NbW3(VO4)6 in P-6 / ML-r2SCAN+U / bandgap calculated with spin–orbit coupling (SOC) 0.4 eV